V2B3 in contact with GaN(10-10) by ML-r²SCAN with HSE06 band edges (remark: this method failed a lab check) → ΦBn 0.9 eV
ScP in contact with ZnO(000-1) by ML-r²SCAN with HSE06 band edges (remark: this method failed a lab check) → ΦBn 0.2 eV
VN in contact with AlN(0001) by ML-r²SCAN with HSE06 band edges (remark: this method failed a lab check) → ΦBn 3.1 eV
AuCu3 on c-BN(110) by ML-r²SCAN with HSE06 band edges (remark: this method failed a lab check) → ΦBn 2.6 eV
IrSn on Si(110), with segregated As by ML-r²SCAN with HSE06 band edges (remark: this method failed a lab check) → ΦBn 0.5 eV
YNi3 in contact with 4H-SiC(0001) by ML-r²SCAN with HSE06 band edges (remark: this method failed a lab check) → ΦBn 1.4 eV
Ca2In in contact with GaN(000-1) by ML-r²SCAN with HSE06 band edges (remark: this method failed a lab check) → ΦBn 0.9 eV
VZn3 on Si(111) by ML-r²SCAN with HSE06 band edges (remark: this method failed a lab check) → ΦBn 0.5 eV
RuGa in contact with β-Ga2O3(010) by ML-r²SCAN with HSE06 band edges (remark: this method failed a lab check) → ΦBn 0.7 eV
HfNi2Ga on AlN(10-10) by ML-r²SCAN with HSE06 band edges (remark: this method failed a lab check) → ΦBn 2.6 eV
NiP3 on diamond(110) by ML-r²SCAN with HSE06 band edges (remark: this method failed a lab check) → ΦBn 4.0 eV
Au3Cu in contact with GaN(10-10) by ML-r²SCAN with HSE06 band edges (remark: this method failed a lab check) → ΦBn 1.4 eV